Estimates, from a fitted model

For each compound: ML-estimated forbidden gap [eV]; ML-estimated formation enthalpy [eV/atom]; ML-estimated Debye temperature Θ_D [kelvins]; ML-estimated volume modulus [GPa]
Cs₀.₉₆K₀.₀₄Ta₄N₇ | 1.60, -1.1, 344, 150
ZrFeTe | 0.75, -0.64, 348, 120
Bi2S0.4Se2.6 | 0.38, -0.30, 181, 43
BaCuBiSe3 | 1.03, -1.0, 189, 39
GeH₃I | 4.55, -0.05, 137, 8
Hg₀.₇Mn₀.₃S | 1.75, -0.48, 169, 47
Ce₄Se₂.₈₈Te₀.₁₂O₄ | 1.65, -3.1, 285, 80
As₃Zn₄ | 0.95, -0.24, 274, 63
Gd₀.₃₂Y₀.₆₈VO₄ | 3.64, -3.2, 435, 130
NaScSe₀.₄S₁.₆O₆ | 4.72, -2.2, 390, 48
CsGe₂S₄ | 2.99, -0.79, 182, 17
Al₁.₉₂FeBi₀.₀₈O₄ | 2.94, -2.9, 665, 200
Sc₁.₉₈Er₀.₀₂S₃O₁₂ | 5.95, -2.3, 429, 35
B₃Fe₃O₅Rb₄S₆ | 2.03, -1.6, 240, 27
MnO₆PtTi₂ | 1.61, -2.5, 443, 180
BiLaO₃ | 2.70, -2.5, 264, 74
AsLiNiO₄ | 4.21, -1.7, 525, 100
AlSb₀.₉₃As₀.₀₇ | 1.62, -0.28, 301, 58
AsMg₃Sb | 0.82, -0.63, 286, 46
Zn1.25Cu0.75GeO4 | 3.00, -1.7, 443, 120
Cs0.9Rb0.1YbZnS3 | 2.66, -1.7, 204, 32
Sc₂CdTe₀.₅₉S₃.₄₁ | 1.81, -1.7, 280, 75
Ca₂GaHo₆InO₁₄ | 4.97, -3.4, 414, 140
As₄Ba₃Er₂Se₁₆ | 1.57, -1.0, 184, 29
BaAgSm3S6 | 2.11, -2.1, 259, 63
AlI₄Mo₂O₁₈Rb | 3.02, -1.3, 261, 32
Na₃Bi₀.₀₂Sb₀.₉₈Se₄ | 2.03, -0.8, 168, 22
KAsBi2S6 [P21] | 1.51, -0.48, 186, 25
NiO₄Y₂ | 3.39, -3.1, 443, 150
AlAs₀.₃N₀.₇ | 2.43, -1.2, 640, 150
cubic CsMg₀.₁₇W₁.₈₃O₆ [No. 227] | 3.36, -2.3, 294, 90
Cu₀.₈₈Ag₀.₁InTe₁.₉₉Se₀.₀₁ | 0.96, -0.32, 191, 42